Calculated results with some random noise added

ferroelectric orthorhombic HfO2, N_O–La_Hf center by approximate HSE06 => E_bind (La_Hf^{1-} + N_O^{1-} -> (La_Hf-N_O)^{2-}, positive means attraction) -0.35 eV